Estimated by a model fitted to DFT

| formula | space group | system | theory | result |
|---|---|---|---|---|
| Ga2O3 | C2/m | +1 state of P_i, β-phase | ML-predicted r2SCAN | long-range migration barrier 1.07 eV |
| Y2O3 | Ia-3 | chlorine migration by the interstitial mechanism, bixbyite, charge -1 | ML-estimated HSE06 | long-range migration barrier 1.6 eV |
| zinc-blende CdTe | - | 0 state of N_i | surrogate HSE06 | migration energy 0.87 eV |
| GaSb | - | Sc_Ga–V_Ga complex [+1], zinc-blende | ML-HSE06 | migration barrier 1.77 eV |
| InP | - | Ti atom at an interstitial site, q = +1, zinc-blende | estimated r2SCAN | hopping barrier for long-range diffusion 1.31 eV |
| quartz-type GeO2 | - | Pd interstitial [+1] | ML-estimated r2SCAN | migration barrier 0.51 eV |
| monoclinic HfO2 | - | 0 state of Mg(i) | ML-estimated HSE06 | activation energy for migration 2.23 eV |
| Al2O3 | C2/m | vacancy-assisted I on O sites (with V_O) with charge +3, θ-phase | ML-predicted r2SCAN | long-range migration barrier 2.69 eV |